Surrogate-model predictions

Crystal & Space group & Case & Method & Remark & Result \\
\hline
4H-SiC & P6₃mc & F_{C}–Cᵢ & ML-HSE06 & - & binding energy (F_{C}[+1] + Cᵢ[+1] -> (F_{C}–Cᵢ)[+2], positive means attraction) 2.88 eV \\
monoclinic HfO₂ & - & Te_{O}–Hᵢ & ML-estimated HSE06 & shallow levels aren't counted & transition level ε(+1/-1) measured from the VBM 4.03 eV \\
β-Ga2O3 & C2/m & Hf on Ga's site next to interstitial Cu & ML-HSE06 & shallow levels aren't counted & transition level ε(+2/0) measured from the VBM 3.59 eV \\
rutile SnO2 & P42/mnm & Be on Sn's site next to P on O's site & surrogate HSE06 & shallow levels aren't counted & transition level ε(+5/+3) measured from the VBM 0.99 eV \\
diamond cubic Si & Fd3̄m & Ga_{Si}–Pd_{Si} & estimated HSE06 & shallow levels aren't counted & transition level ε(0/-1) measured from the VBM 0.78 eV \\
monoclinic ZrO₂ & - & Na_{Zr}–Oᵢ & ML-estimated HSE06 & - & binding energy (neutral pair from neutral constituents, positive means attraction) 2.38 eV \\
MgO & Fm-3m & Al on Mg's site next to Cu on Mg's site & surrogate HSE06 & shallow levels aren't counted & transition level ε(+2/+1) measured from the VBM 0.77 eV \\
alpha-Al₂O₃ & - & P_{Al}–Cuᵢ & ML-HSE06 & shallow levels aren't counted & transition level ε(+1/-1) measured from the VBM 5.48 eV \\
zinc-blende InP & F4̄3m & B_{In}–V_{In} & ML-HSE06 & shallow levels aren't counted & transition level ε(-1/-2) measured down from the CBM 0.65 eV \\
zinc-blende SiGe & F4̄3m & Niᵢ–Niᵢ, modeled as an ordered alloy & surrogate HSE06 & shallow levels aren't counted & transition level ε(+1/0) measured from the VBM 0.07 eV \\
wurtzite ZnO & - & Ta_{Zn}–Nᵢ & surrogate HSE06 & - & binding energy (Ta_{Zn}[+2] + Nᵢ[-1] -> (Ta_{Zn}–Nᵢ)[+1], positive means attraction) 1.95 eV \\
zinc-blende GaP & F4̄3m & K_{Ga}–N_{P} & estimated HSE06 & shallow levels aren't counted & transition level ε(0/-1) measured from the VBM 0.61 eV \\
monoclinic ZnGaInO₄ & P2/m & As_{Zn}–Ti_{In}, modeled as an ordered alloy & surrogate HSE06 & shallow levels aren't counted & transition level ε(+3/+2) measured from the VBM 1.51 eV \\
cubic CdTe & F4̄3m & diffusion of interstitial In, zinc-blende, 1+ charge state & ML-r²SCAN & - & migration barrier 0.87 eV \\
bixbyite In₂O₃ & - & Fe_{In}–Liᵢ & ML-estimated HSE06 & - & binding energy (Fe_{In}[0] + Liᵢ[+1] -> (Fe_{In}–Liᵢ)[+1], positive means attraction) 0.11 eV \\
LaAlO3 & R-3c & Sc migration by the interstitial mechanism, rhombohedral, charge +3 & ML-predicted HSE06 & - & migration barrier 1.68 eV \\
α-quartz SiO₂ & - & Ca_{Si}–F_{O} & estimated HSE06 & - & binding energy (Ca_{Si}[-1] + F_{O}[+1] -> (Ca_{Si}–F_{O})[0], positive means attraction) 3.25 eV \\
w-AlN & - & Fe_{Al}–Mn_{Al} & estimated HSE06 & - & binding energy (Fe_{Al}[-1] + Mn_{Al}[-1] -> (Fe_{Al}–Mn_{Al})[-2], positive means attraction) -0.37 eV \\
wurtzite GaN & - & Mg_{Ga}–V_{Ga} & surrogate HSE06 & - & binding energy (Mg_{Ga}[-1] + V_{Ga}[+1] -> (Mg_{Ga}–V_{Ga})[0], positive means attraction) 0.56 eV \\
hexagonal La₂O₃ & - & Hf_{La}–Cᵢ & surrogate HSE06 & shallow levels aren't counted & transition level ε(-1/-3) measured down from the CBM 0.26 eV \\
cubic diamond (C) & - & Ge_{C}–Niᵢ & ML-predicted HSE06 & - & binding energy (Ge_{C}[0] + Niᵢ[0] -> (Ge_{C}–Niᵢ)[0], positive means attraction) 0.24 eV \\
h-BN & P63/mmc & Al on B's site next to O on N's site & ML-predicted HSE06 & shallow levels aren't counted & transition level ε(0/-1) measured from the VBM 3.9 eV \\
cubic AlAs & - & W_{Al}–Cᵢ & estimated HSE06 & shallow levels aren't counted & transition level ε(0/-1) measured from the VBM 1.4 eV \\
cubic CoSi₂ & Fm3̄m & P–vacancy pair moving on the Co sublattice, fluorite-type & surrogate r²SCAN & - & migration barrier 3 eV \\
rhombohedral YOF & R3̄m & diffusion of interstitial Ca, rhombohedral, 2+ charge state & ML-HSE06 & - & migration barrier 1.49 eV \\
rutile GeO₂ & P4₂/mnm & Fe_{Ge}–W_{Ge} & ML-estimated HSE06 & - & binding energy (Fermi energy at the valence band edge, positive means attraction) -0.56 eV \\
hexagonal BeO & P6₃mc & F–vacancy pair moving on the O sublattice, wurtzite, 3+ charge state & ML-estimated r²SCAN & - & migration barrier 1.84 eV \\